Properties predicted by machine learning for known or invented materials

1. Be2ZnO3 (space group Immm, no. 71): ML-r²SCAN0 static permittivity 13
2. Ba5Cu2O10 (space group P4_32_12, no. 96): ML-PBEsol+U static permittivity 19
3. Cd2OSe (space group I-42d, no. 122): ML-r²SCAN static permittivity 13
4. CsAsO3 (space group P-1, no. 2): ML-r²SCAN static permittivity 7